{"formula": "Fe3Ir2Pt2", "sg": "P-6m2", "xc": "ML-DFT-r2SCAN", "spin polarisation of current [%]": 22}
{"formula": "InLiNi₄Se₈", "sg": "F-43m", "xc": "ML-DFT-r2SCAN", "spin polarisation of current [%]": 98}
{"formula": "Mg₃Ru₂Y₇Zn₁₂", "sg": "P2/m", "xc": "ML-DFT-r2SCAN", "spin polarisation of current [%]": 5}
{"formula": "MoN₃Y₃", "sg": "Cmcm", "xc": "ML-DFT-r2SCAN", "spin polarisation of current [%]": 0}
{"formula": "CoIrMnNb", "sg": "Pmmm", "xc": "ML-DFT-r2SCAN", "spin polarisation of current [%]": 22}
{"formula": "In₂Ni₅Sc₁₀Sr₆", "sg": "Fm-3m", "xc": "ML-DFT-r2SCAN", "spin polarisation of current [%]": 0}
{"formula": "Mn₅Si₃Sr", "sg": "Cmcm", "xc": "ML-DFT-r2SCAN", "spin polarisation of current [%]": 17}
{"formula": "CdLa₂S₆V", "sg": "P2₁/c", "xc": "ML-DFT-r2SCAN", "spin polarisation of current [%]": 99}
{"formula": "AgAu₂Fe₂Li₃Ru₇", "sg": "P3₁21", "xc": "ML-DFT-r2SCAN", "spin polarisation of current [%]": 18}
{"formula": "Co₈Hf₃In", "sg": "P3m1", "xc": "ML-DFT-r2SCAN", "spin polarisation of current [%]": 32}
{"formula": "Al₃MoV₂", "sg": "Cmmm", "xc": "ML-DFT-r2SCAN", "spin polarisation of current [%]": -1}
{"formula": "Br₈CeCu₃", "sg": "R-3m", "xc": "ML-r2SCAN+rVV10", "spin polarisation of current [%]": -82}
{"formula": "AlHf₂V₂", "sg": "P4/mbm", "xc": "ML-DFT-r2SCAN", "spin polarisation of current [%]": -5}
{"formula": "Ni2MnAl", "sg": "P4/mmm", "xc": "ML-DFT-r2SCAN", "spin polarisation of current [%]": 54}
{"formula": "Ba3Ni6Si2", "sg": "Im-3m", "xc": "ML-DFT-r2SCAN", "spin polarisation of current [%]": 13}
{"formula": "Eu₂O₇Os₂", "sg": "Fd-3m", "xc": "ML-DFT-r2SCAN", "spin polarisation of current [%]": 54}
{"formula": "Ir₂TiY", "sg": "Fm-3m", "xc": "ML-DFT-r2SCAN", "spin polarisation of current [%]": 32}
{"formula": "CoGe₂La₆", "sg": "Immm", "xc": "ML-DFT-r2SCAN", "spin polarisation of current [%]": 4}
{"formula": "GeMnNiRh", "sg": "F-43m", "xc": "ML-DFT-r2SCAN", "spin polarisation of current [%]": 58}
{"formula": "B₁₆Co₁₅Sb", "sg": "P2", "xc": "ML-DFT-r2SCAN", "spin polarisation of current [%]": 10}
{"formula": "GeSnV", "sg": "P3₂12", "xc": "ML-DFT-r2SCAN", "spin polarisation of current [%]": -15}
{"formula": "Mo₃Nb₄V", "sg": "P4/mbm", "xc": "ML-DFT-r2SCAN", "spin polarisation of current [%]": -3}
{"formula": "Fe₃La₂Mg₄Pd₇Zr₂", "sg": "P4/mmm", "xc": "ML-DFT-r2SCAN", "spin polarisation of current [%]": 23}
{"formula": "Ir₅SiV₆", "sg": "Immm", "xc": "ML-DFT-r2SCAN", "spin polarisation of current [%]": 0}